# Approximate values from a learned model for real and hypothetical materials (not calculations)

With an ML model of a dielectric-dependent hybrid+SOC, we obtain for the KTaxSb1−xO3 (x = 0.25)/LaScO3 interface, pseudomorphic on LaAl0.25Lu0.75O3(001) (remark: this method failed a lab check) a CBO (LaScO3 relative to KTa0.25Sb0.75O3) of 3.95 eV. With an ML model of a dielectric-dependent hybrid+SOC, we obtain for the β-(InxGa1−x)2O3 (x = 0.125)/β-Al0.75In0.5Ga0.75O3 interface, pseudomorphic on β-Ga2O3(010) (remark: this method failed a lab check) a CBO (β-Al0.75In0.5Ga0.75O3 relative to β-In0.25Ga1.75O3) of 0.19 eV. With an ML model of a dielectric-dependent hybrid+SOC, we obtain for β-Al0.75In0.25GaO3/β-Al1.25Ga0.75O3 on β-Al0.5Ga1.5O3(−201) (remark: this method failed a lab check) a CBO (β-Al1.25Ga0.75O3 relative to β-Al0.75In0.25GaO3) of 0.54 eV. With an ML model of a dielectric-dependent hybrid+SOC, we obtain for the KxNa1−xTaO3 (x = 0.5)/LaAlxY1−xO3 (x = 0.25) interface, pseudomorphic on SrSnO3(001) (remark: this method failed a lab check) a CBO (LaAl0.25Y0.75O3 relative to K0.5Na0.5TaO3) of 2.92 eV. Calculations on the Ba0.5Pb0.5Hf0.5Ti0.5O3/La0.5Bi0.5In0.5Y0.5O3 interface, pseudomorphic on Ba0.5Pb0.5Hf0.5Ti0.5O3(001) with an ML model of a dielectric-dependent hybrid+SOC (remark: this method failed a lab check) yield a CBO (La0.5Bi0.5In0.5Y0.5O3 relative to Ba0.5Pb0.5Hf0.5Ti0.5O3) of 0.84 eV. With an ML model of a dielectric-dependent hybrid+SOC, we obtain for the Ca0.5Pb0.5Zr0.5Sn0.5O3/SrHfO3 interface, pseudomorphic on Ca0.5Pb0.5Zr0.5Sn0.5O3(001) (remark: this method failed a lab check) a CBO (SrHfO3 relative to Ca0.5Pb0.5Zr0.5Sn0.5O3) of 0.59 eV. Calculations on the β-Al1.25In0.5Ga0.25O3/β-(AlxGa1−x)2O3 (x = 0.25) interface, pseudomorphic on β-Al0.5Ga1.5O3(−201) with an ML model of a dielectric-dependent hybrid+SOC (remark: this method failed a lab check) yield a CBO (β-Al0.5Ga1.5O3 relative to β-Al1.25In0.5Ga0.25O3) of -0.22 eV. Calculations on Y0.5Bi0.5ScO3/LaAl0.5Sc0.5O3 on SrZr0.5Sn0.5O3(001) with an ML model of a dielectric-dependent hybrid+SOC (remark: this method failed a lab check) yield a CBO (LaAl0.5Sc0.5O3 relative to Y0.5Bi0.5ScO3) of 1.24 eV. Calculations on β-Al1.5In0.5O3/β-AlIn0.5Ga0.5O3 on β-Al0.25Ga1.75O3(010) with an ML model of a dielectric-dependent hybrid+SOC (remark: this method failed a lab check) yield a CBO (β-AlIn0.5Ga0.5O3 relative to β-Al1.5In0.5O3) of -0.81 eV. With an ML model of a dielectric-dependent hybrid+SOC, we obtain for the β-Al1.25In0.25Ga0.5O3/β-(AlxGa1−x)2O3 (x = 0.25) interface, pseudomorphic on β-Al0.25In0.25Ga1.5O3(−201) (remark: this method failed a lab check) a CBO (β-Al0.5Ga1.5O3 relative to β-Al1.25In0.25Ga0.5O3) of -0.46 eV. With an ML model of a dielectric-dependent hybrid+SOC, we obtain for the BaHfxTi1−xO3 (x = 0.5)/SrHfO3 interface, pseudomorphic on Ba0.5Sr0.5TiO3(001) (remark: this method failed a lab check) a CBO (SrHfO3 relative to BaHf0.5Ti0.5O3) of 1.73 eV. With an ML model of a dielectric-dependent hybrid+SOC, we obtain for the PbSnO3/BaxPb1−xZrO3 (x = 0.5) interface, pseudomorphic on SrTiO3(001) (remark: this method failed a lab check) a CBO (Ba0.5Pb0.5ZrO3 relative to PbSnO3) of 0.93 eV. Calculations on the SrGeO3/PbSnO3 interface, pseudomorphic on LaAl0.5Ga0.5O3(001) with an ML model of a dielectric-dependent hybrid+SOC (remark: this method failed a lab check) yield a CBO (PbSnO3 relative to SrGeO3) of 1.40 eV. With an ML model of a dielectric-dependent hybrid+SOC, we obtain for LaAl0.5Lu0.5O3/K0.5Na0.5NbO3 on LaAlO3(001) (remark: this method failed a lab check) a CBO (K0.5Na0.5NbO3 relative to LaAl0.5Lu0.5O3) of -3.60 eV. With an ML model of a dielectric-dependent hybrid+SOC, we obtain for the β-(AlxGa1−x)2O3 (x = 0.25)/β-(AlxIn1−x)2O3 (x = 0.75) interface, pseudomorphic on β-Al0.25Ga1.75O3(001) (remark: this method failed a lab check) a CBO (β-Al1.5In0.5O3 relative to β-Al0.5Ga1.5O3) of 0.39 eV. Calculations on β-Al1.5In0.5O3/β-Al0.25In0.25Ga1.5O3 on β-Ga2O3(−201) with an ML model of a dielectric-dependent hybrid+SOC (remark: this method failed a lab check) yield a CBO (β-Al0.25In0.25Ga1.5O3 relative to β-Al1.5In0.5O3) of -0.89 eV. Calculations on the β-(AlxGa1−x)2O3 (x = 0.375)/β-(InxGa1−x)2O3 (x = 0.125) interface, pseudomorphic on β-Al0.5In0.25Ga1.25O3(010) with an ML model of a dielectric-dependent hybrid+SOC (remark: this method failed a lab check) yield a CBO (β-In0.25Ga1.75O3 relative to β-Al0.75Ga1.25O3) of -0.97 eV. Calculations on the YxBi1−xLuO3 (x = 0.5)/K0.5Ag0.5Ta0.25Nb0.75O3 interface, pseudomorphic on Sr0.5Pb0.5SnO3(001) with an ML model of a dielectric-dependent hybrid+SOC (remark: this method failed a lab check) yield a CBO (K0.5Ag0.5Ta0.25Nb0.75O3 relative to Y0.5Bi0.5LuO3) of -2.02 eV. With an ML model of a dielectric-dependent hybrid+SOC, we obtain for Y0.5Bi0.5ScO3/Ba0.5Sr0.5TiO3 on SrTiO3(001) (remark: this method failed a lab check) a CBO (Ba0.5Sr0.5TiO3 relative to Y0.5Bi0.5ScO3) of -1.66 eV. With an ML model of a dielectric-dependent hybrid+SOC, we obtain for the Ba0.5Ca0.5Hf0.25Sn0.75O3/BiInO3 interface, pseudomorphic on BiInO3(001) (remark: this method failed a lab check) a CBO (BiInO3 relative to Ba0.5Ca0.5Hf0.25Sn0.75O3) of -0.14 eV. Calculations on the PbZrxSn1−xO3 (x = 0.25)/SrZrxSn1−xO3 (x = 0.25) interface, pseudomorphic on BaSnO3(001) with an ML model of a dielectric-dependent hybrid+SOC (remark: this method failed a lab check) yield a CBO (SrZr0.25Sn0.75O3 relative to PbZr0.25Sn0.75O3) of 0.51 eV. With an ML model of a dielectric-dependent hybrid+SOC, we obtain for BaSn0.75Ti0.25O3/SrHfO3 on GdScO3(001) (remark: this method failed a lab check) a CBO (SrHfO3 relative to BaSn0.75Ti0.25O3) of 1.67 eV. Calculations on the CaxPb1−xHfO3 (x = 0.5)/AgTaO3 interface, pseudomorphic on YInO3(001) with an ML model of a dielectric-dependent hybrid+SOC (remark: this method failed a lab check) yield a CBO (AgTaO3 relative to Ca0.5Pb0.5HfO3) of -1.59 eV. With an ML model of a dielectric-dependent hybrid+SOC, we obtain for the SrxPb1−xSnO3 (x = 0.5)/PbTiO3 interface, pseudomorphic on SrTiO3(001) (remark: this method failed a lab check) a CBO (PbTiO3 relative to Sr0.5Pb0.5SnO3) of -0.56 eV. With an ML model of a dielectric-dependent hybrid+SOC, we obtain for PbZrO3/KNbO3 on YInO3(001) (remark: this method failed a lab check) a CBO (KNbO3 relative to PbZrO3) of -1.24 eV. Calculations on SrSnO3/PbSn0.5Ti0.5O3 on BaSn0.5Ge0.5O3(001) with an ML model of a dielectric-dependent hybrid+SOC (remark: this method failed a lab check) yield a CBO (PbSn0.5Ti0.5O3 relative to SrSnO3) of 0.26 eV. With an ML model of a dielectric-dependent hybrid+SOC, we obtain for LaScO3/LaIn0.5Lu0.5O3 on PrScO3(001) (remark: this method failed a lab check) a CBO (LaIn0.5Lu0.5O3 relative to LaScO3) of 0.10 eV. Calculations on the β-AlInxGa1−xO3 (x = 0.25)/β-Al0.5In0.25Ga1.25O3 interface, pseudomorphic on β-Al0.5Ga1.5O3(010) with an ML model of a dielectric-dependent hybrid+SOC (remark: this method failed a lab check) yield a CBO (β-Al0.5In0.25Ga1.25O3 relative to β-AlIn0.25Ga0.75O3) of -0.41 eV. Calculations on the LaLuxY1−xO3 (x = 0.75)/SrSnO3 interface, pseudomorphic on Ba0.5Pb0.5Hf0.5Ti0.5O3(001) with an ML model of a dielectric-dependent hybrid+SOC (remark: this method failed a lab check) yield a CBO (SrSnO3 relative to LaLu0.75Y0.25O3) of -3.39 eV. With an ML model of a dielectric-dependent hybrid+SOC, we obtain for the β-AlxIn1−xGaO3 (x = 0.75)/β-(AlxGa1−x)2O3 (x = 0.75) interface, pseudomorphic on β-Al1.25Ga0.75O3(001) (remark: this method failed a lab check) a CBO (β-Al1.5Ga0.5O3 relative to β-Al0.75In0.25GaO3) of 1.01 eV. With an ML model of a dielectric-dependent hybrid+SOC, we obtain for the β-Ga2O3/β-(AlxGa1−x)2O3 (x = 0.75) interface, pseudomorphic on β-In0.25Ga1.75O3(−201) (remark: this method failed a lab check) a CBO (β-Al1.5Ga0.5O3 relative to β-Ga2O3) of 1.17 eV. Calculations on the β-Al0.25In0.5Ga1.25O3/β-AlGaO3 interface, pseudomorphic on β-Al0.75Ga1.25O3(001) with an ML model of a dielectric-dependent hybrid+SOC (remark: this method failed a lab check) yield a CBO (β-AlGaO3 relative to β-Al0.25In0.5Ga1.25O3) of 1.24 eV.